Estimates from a network trained on simulations for real and hypothetical materials.

[ML-r2SCAN] NbFeAl (Imma): largest intraband plasma frequency = 2.57 eV
[ML-r2SCAN] Mg2Ni4PS3 (Cm): largest intraband plasma frequency = 2.48 eV
[ML-r2SCAN] Ag5Fe (P-62m): largest intraband plasma frequency = 5.67 eV
[ML-r2SCAN] Pt2RhSr (R-3m): largest intraband plasma frequency = 3.92 eV
[ML-r2SCAN] AlTi3Ta2 (Cmmm): largest intraband plasma frequency = 3.22 eV
[ML-r2SCAN] Bi2VTi6 (P-31m): largest intraband plasma frequency = 1.76 eV
[ML-r2SCAN] Mg15Zr (Cmc21): largest intraband plasma frequency = 3.55 eV
[ML-r2SCAN] Au8PdGa7Sc4Mg4 (P-6m2): largest intraband plasma frequency = 4.59 eV